Estimates from a network trained on simulations (not first-principles results):

Within ML-r2SCAN, Y2RhIrGa (space group Imm2) is found to have a plasma frequency of 3.68 eV.